Rough figures, taken from calculations and perturbed at random

Q: What does approximate HSE06 give for the N-H pair (N_i–H_i) in wurtzite aluminum nitride?
A: The transition level below conduction band (+2/+1) is 5.2 eV.

Q: What does approximate HSE06 give for the H-H pair (H_i–H_i) in 4H-silicon carbide (#186)?
A: The transition level below conduction band (0/-2) is 0.41 eV.